Surrogate-model predictions

At the ML-estimated r²SCAN+rVV10 level, V(100) [Im-3m] on YB₁₂(110) [Fm-3m] shows an ideal work of separation of 6.19 J m⁻².
At the ML-estimated r²SCAN+rVV10 level, Bi(0001) on Ti-ended Ti5Si3(10−11) (Mn5Si3 structure) (remark: this method has passed no lab check, and failed one on pairs that react) shows an ideal work of separation of 1.65 J m⁻².